# Output of a DFT surrogate for known or invented materials (not first-principles results)

Within ML-DFT (r2SCAN), the (021) surface of BaSi in Cmcm is found to have a surface formation energy of 0.5 J/m^2.
Within ML-DFT (r2SCAN), a (101)-oriented surface of tetragonal Sr13Bi6O4 in P4mm is found to have an ionization energy of 3.0 eV.
tetragonal NdAgSe2 in I4_1md was studied in ML-DFT (r2SCAN), where its optical permittivity ε_opt equals 8.
Within ML-r2SCAN+rVV10, the (201) surface of Ag3TaF8 in C222 is found to have a surface formation energy of 0.3 J/m^2.
A (11-20)-oriented surface of rhombohedral Ga3O2 in R-3m was studied in ML-DFT (r2SCAN), where its r²SCAN adsorption energy of OOH equals 3.3 eV.
Within ML-r2SCAN+rVV10, monolayer Bi2Se3 on NbC(100) is found to have an unrelaxed work of separation W_sep of 0.7 J/m^2.
tetragonal SrRh2Sn2 in P4/nmm was studied in ML-DFT (r2SCAN), where its modulus of rigidity (G) equals 29 GPa.
Within ML-r2SCAN+rVV10 with HSE06 band edges, P-3m1 SrMg2Sb2(0001) on I4/mcm SrS2(100) is found to have a band offset VBM(SrMg2Sb2) − VBM(SrS2) of 0.6 eV.
Ge17Se57S26 glass was studied in ML-r2SCAN+rVV10 (remark: a learned potential made the glass), where its Young's modulus equals 12 GPa.
A (011)-oriented surface of orthorhombic GaCoCuRh2O6 in Pmmm was studied in ML-RPBE, where its DFT-RPBE adsorption energy E_ads of N equals 1.0 eV.
Within ML-r2SCAN with HSE06 band edges, the interface between Ca5Au2 and O-terminated diamond (100) (remark: this method failed a lab check) is found to have an Ec − EF at the interface of 3.9 eV.
GaO0.75N0.5 glass was studied in an ML model of a learned potential, where its mass density ρm equals 4.4 g/cm^3.
Within ML-DFT (r2SCAN), (Al2O3)0.381(ZrO2)0.507(B2O3)0.112 glass (remark: a learned potential made the glass) is found to have a dielectric constant κ (static) of 13.
Within ML-r2SCAN+D3, Ge27As9Sb28Se36 glass (remark: a learned potential made the glass) is found to have a formation energy per atom (ΔEf) of 0.0 eV per atom.
Within ML-DFT (r2SCAN), SrCoSi in P4/nmm is found to have a bulk modulus B0 of 38 GPa.
A neutral N-site vacancy (V_N) in monoclinic Ba4PN in P2/m (N-rich regime) was studied in ML-DFT (r2SCAN), where its formation enthalpy equals 1.9 eV.
Within ML-HSE06+D3, monoclinic SmInTe3 in P2_1/m (remark: 4f levels left out) is found to have a predicted band-gap energy of 1.1 eV.
tetragonal MoZnGa2 in I4/mmm was studied in ML-DFT (r2SCAN), where its resistivity ρ at 300 K equals 16 micro-ohm cm.
orthorhombic SnVO2Br2 in Pmm2 was studied in ML-r2SCAN+U+rVV10, where its formation energy per atom equals -1.6 eV per atom.
amorphous Hf0.7B0.3O1.85 on Si3Ge was studied in ML-r2SCAN with hybrid band edges (remark: a learned potential made the glass; this method failed a lab check), where its band offset CBM(Hf0.7B0.3O1.85) − CBM(Si3Ge) equals 2.0 eV.
Within ML-r2SCAN with HSE06's shift, amorphous Al53Ga29Hf18 oxide (remark: a learned potential made the glass; this method failed a lab check) is found to have a predicted optical band gap (Tauc) of 5.0 eV.
Within ML-r2SCAN+U, with HSE06's ε∞, Ge3MoO6 in P-1 is found to have an εs of 11.
A (02-21)-oriented surface of rhombohedral Mn7GeSb3Te6 in R-3 was studied in ML-DFT (r2SCAN), where its surface formation energy equals 0.4 J/m^2.
Within ML-HSE06+SOC, the Ge0.65625Si0.34375–Mg0.875Hg0.125S heterointerface grown on GaAs(001) (remark: this method failed a lab check) is found to have a band offset CBM(Hg0.125Mg0.875S) − CBM(Si0.34375Ge0.65625) of 0.0 eV.